Surrogate-model predictions

ML-estimated r²SCAN+rVV10 run on Fm-3m Rh(111) on Pm-3m TaIr3(100) finished: W_sep = 6 J/m2
ML-estimated r²SCAN+rVV10 run on β′-TaRu(101) with a hexagonal BaAg5(10-10) overlayer finished: W_sep = 2.7 J/m2
ML-estimated r²SCAN+rVV10 run on tetragonal Ti5Se4(110) with a cementite-type Cr3C(001) overlayer finished: W_sep = 2.4 J/m2
ML-estimated r²SCAN+rVV10 run on I4/mcm Hf2Ge(112) on Fm-3m Ir(110) finished: W_sep = 5.2 J/m2
ML-estimated r²SCAN+rVV10 run on cubic TbHg(100) with a trigonal Ta2C(0001) overlayer finished: W_sep = 3.3 J/m2
ML-estimated r²SCAN+rVV10 run on cubic LuRh2(111) with a tetragonal Hf3Te2(001) overlayer finished: W_sep = 1.4 J/m2
ML-estimated r²SCAN+rVV10 run on hexagonal BeO(10-10) with a monoclinic ScTaO4(010) overlayer finished: W_sep = 1 J/m2
ML-estimated r²SCAN+rVV10 run on L21 Co2FeAl(110) with a rutile IrO2(100) overlayer finished: W_sep = 3.4 J/m2
ML-estimated r²SCAN+rVV10 run on cubic KBr(100) with a tetragonal V3B2(100) overlayer (remark: this method failed a lab check: work of separation) finished: W_sep = 0.8 J/m2
ML-estimated r²SCAN+rVV10 run on cubic SrPd2(111) with a hexagonal LaGa2(0001) overlayer finished: W_sep = 2.1 J/m2
ML-estimated r²SCAN+rVV10 run on tetragonal RbAlF4(100) with a cementite-type Cr3C(001) overlayer (remark: this method failed a lab check: work of separation) finished: W_sep = 1.1 J/m2
ML-estimated r²SCAN+rVV10 run on pyroxene-type BiGaO3(100) with a hexagonal Mg(10-10) overlayer (remark: this method failed a lab check: work of separation) finished: W_sep = 2.7 J/m2
ML-estimated r²SCAN+rVV10 run on α-Pa(110) with a trigonal SiTe2(0001) overlayer finished: W_sep = 2.4 J/m2
ML-estimated r²SCAN+rVV10 run on tetragonal Pt3Ge(101) with a C15 ZrW2(111) overlayer finished: W_sep = 5.6 J/m2
ML-estimated r²SCAN+rVV10 run on Cmcm Sr2Ta2O7(010) on Fm-3m AgBr(100) finished: W_sep = 0.5 J/m2
ML-estimated r²SCAN+rVV10 run on orthorhombic PtGe2(110) with a cubic ZrIr3(100) overlayer finished: W_sep = 3.9 J/m2
ML-estimated r²SCAN+rVV10 run on P63/mmc Sc2O2S(0001) on P42/mnm SnO2(110) finished: W_sep = 1.1 J/m2
ML-estimated r²SCAN+rVV10 run on scheelite-type SrZnF4(001) with a tetragonal AlGaAs2(100) [zincblende (110)] overlayer finished: W_sep = 1.2 J/m2
ML-estimated r²SCAN+rVV10 run on cubic BaMoO3(100) with a bcc Nb(110) overlayer finished: W_sep = 3.5 J/m2
ML-estimated r²SCAN+rVV10 run on cubic ZrN(100) with a cubic ErSb(100) overlayer finished: W_sep = 1.3 J/m2
ML-estimated r²SCAN+rVV10 run on hexagonal Ho(10-10) with a CsCl-type YbIn(111) overlayer finished: W_sep = 2.5 J/m2
ML-estimated r²SCAN+rVV10 run on Ca(111) on NiSi(210) (MnP structure) (remark: this method has passed no lab check, and failed one on pairs that react) finished: W_sep = 2.6 J/m2
ML-estimated r²SCAN+rVV10 run on orthorhombic InBr(010) with a rhombohedral YOF(0001) overlayer finished: W_sep = 0.3 J/m2
ML-estimated r²SCAN+rVV10 run on rock-salt NaI(110) with a cubic GaAs(110) overlayer finished: W_sep = 0.2 J/m2
ML-estimated r²SCAN+rVV10 run on C15 LuIr2(110) with a fcc Pb(111) overlayer finished: W_sep = 2.6 J/m2
ML-estimated r²SCAN+rVV10 run on cubic ScSe(100) with a D022 NbGa3(001) overlayer finished: W_sep = 2 J/m2
ML-estimated r²SCAN+rVV10 run on Fm-3m SnTe(100) on Fm-3m KI(100) finished: W_sep = 0.2 J/m2
ML-estimated r²SCAN+rVV10 run on L21 Co2FeAl(111) with a hexagonal Ta5N6(0001) overlayer finished: W_sep = 2.7 J/m2
ML-estimated r²SCAN+rVV10 run on cubic K2SiF6(110) with an orthorhombic AlInN2(100) [wurtzite (11-20)] overlayer finished: W_sep = 0.5 J/m2
ML-estimated r²SCAN+rVV10 run on CsCl-type YbIn(111) with a tetragonal TiAl(001) overlayer finished: W_sep = 2.9 J/m2
ML-estimated r²SCAN+rVV10 run on rhombohedral BiAlO3(11-20) with a perovskite GdScO3(100) overlayer finished: W_sep = 3.1 J/m2
ML-estimated r²SCAN+rVV10 run on Fm-3m AcH2(110) on Cmmm BiTi8O7(010) finished: W_sep = 1.6 J/m2